# Approximate values from a learned model for real and hypothetical materials (not first-principles results)

[ML-r2SCAN with HSE06's shift] a-Si19.3Ti9.7Zr4.3O66.7 (remark: a learned potential made the glass; this method failed a lab check): estimated Tauc gap = 4.7 eV
[an ML model of the study of a defect (r2SCAN+rVV10, against HSE06's band edges, with one trapped carrier's self-interaction removed)] CdZn2Se3 (space group Cc), Ni substituting for Cd (NiCd) (remark: further charges may be stable): ΔHf of the defect at EF = E_VBM + Eg/2 in its most favorable growth limit = 0.5 eV
[ML-r2SCAN with HSE06 band edges] Ti5Sn3/InAlP2 (001) contact (remark: this method failed a lab check): electron barrier height = 1.0 eV
[ML-DFT-HSE06] YAsSe3 (space group P3_1): estimated band gap = 1.7 eV
[an ML model of the study of a defect (r2SCAN+rVV10, against HSE06's band edges)] BSb (space group F-43m), interstitial Ca (Ca_i) (remark: further charges may be stable): ΔHf of the defect at EF = E_VBM + Eg/2 in its most favorable growth limit = 5.1 eV
[ML-DFT-r2SCAN] Sr2MgSi2O7 (space group P2_1/c): optical dielectric constant calculated with r2SCAN = 2.7
[ML-DFT-r2SCAN] ReRh/a-ZrO2 interface, with 7 interfacial O atoms per nm² (remark: a learned potential made the glass): rigid work of separation = 2.3 J/m²
[ML-DFT-r2SCAN] Co2Cu3Ga (space group R-3m), (01-18) surface: E_vac − EF = 4.6 eV
[ML-r2SCAN+rVV10 with HSE06 band edges] monoclinic HgCdO2 (100)/tetragonal MgF2 (100) heterojunction: valence-band offset (HgCdO2 minus MgF2) = 4.3 eV
[ML-DFT-r2SCAN] CsRb3Mg4Hg4Cl16 (space group P-1): optical dielectric constant calculated with r2SCAN = 3.0
[ML-HSE06 + SOC] interface of InAsSb (6.25% Sb) with In0.4375Al0.5625As0.125Sb0.875, coherently strained to (001)-oriented InAs0.5Sb0.5 (remark: this method failed a lab check): valence-band offset (InAs0.9375Sb0.0625 minus In0.4375Al0.5625As0.125Sb0.875) = -0.1 eV
[ML-r2SCAN+rVV10, averaged at 300 K] NaSbO3 (space group R3c): average effective mass of holes = 4 m₀
[ML-r2SCAN+rVV10] V(110) on TiSi2(111) (C49 structure) (remark: this method failed a lab check): interfacial work of separation = 4.4 J/m²
[ML-r2SCAN+U and HSE06] PmCl2 (space group Pnnm): high-frequency relative permittivity = 4.3
[ML-r2SCAN+U] BaCo2GeO6 (space group I4/mmm), (112) facet: surface formation energy = 1.0 J/m²
[ML-r2SCAN with HSE06 band edges] Al4ZrO8 (space group C2/m), Nb substituting for Zr (NbZr) (remark: further charges may be stable): (+/0) defect level above the top of the valence band = 3.6 eV